At the ML-r²SCAN+U+rVV10 level, ZnV2O6 (zinc vanadium oxide) (C2/c, monoclinic) shows a predicted band gap of 3.00 eV.
According to ML-r²SCAN with HSE06's shift, melt-quenched amorphous Ta0.74Zr0.19Zn0.07O2.3 (remark: a learned potential made the glass; this method failed a lab check) has a predicted Tauc optical gap of 4.71 eV.
According to ML-r²SCAN+rVV10, the As1 Dy1 Te1(101) surface (Pnma, orthorhombic) (remark: 4f levels left out) has an ionization potential of 4.35 eV.
At the ML-DFT-r2SCAN level, the Cu2 O3 Si1(011) surface (P2_12_12_1, orthorhombic) shows a surface energy per unit area of 0.67 J/m^2.
According to ML-DFT-r2SCAN, B6 C1 Ta1 V12 (C222_1, orthorhombic) has a formation energy per atom of -0.60 eV atom⁻¹.
At the ML-DFT-r2SCAN level, Ag4 In4 O32 S7 W1 (Cm, monoclinic) shows a predicted band gap of 2.49 eV.
According to ML-r²SCAN+rVV10 with HSE06 band edges, Ti(10-10) on a hexagonal CdSe(11-20) substrate (remark: this method failed a lab check) has an n-type Schottky barrier of -0.29 eV.
At the ML-DFT-r2SCAN level, Mg2PtGa2 (C2/m) shows a bulk modulus B_0 of 80 GPa.
According to ML-DFT-r2SCAN, CaLa2RhO6 (P21/c) has an electron effective mass of 10.3 m0.
According to ML-r²SCAN+rVV10, melt-quenched amorphous Zr0.66Si0.34O2 (remark: a learned potential made the glass) has an energy of formation from the elements of -3.40 eV atom⁻¹.
According to ML-DFT-r2SCAN, Nb6GaSb (Cmcm) has a G of 59 GPa.
According to ML-DFT-HSE06, N on S's site in Ca2SiS4 (Pnma) (remark: further charges may be stable) has an acceptor level (0/−) above E_v of 1.07 eV.
According to ML-r²SCAN, quasi-harmonic to first order, LuMg8Be2S12 (lutetium magnesium beryllium sulfide) (P2_1/c, monoclinic) has a mean linear thermal expansion coefficient at 300 K from r2SCAN of 12.2 ×10⁻⁶ K⁻¹.
According to ML-r²SCAN+U, HgCuF6 (mercury copper fluoride) (P-1, triclinic) (remark: without LO-TO splitting) has a highest phonon wavenumber at q = 0 (without LO–TO splitting) of 585 cm⁻¹.
According to ML-DFT-r2SCAN, the Ba-Pd-Sn compound BaPdSn4 (Cmmm, orthorhombic) has a Drude plasma energy ħΩ_p of 4.43 eV.
According to ML-r²SCAN+rVV10, amorphous W26Mg26Ga25Sn23 oxide (remark: a learned potential made the glass) has a modulus of elasticity of 87 GPa.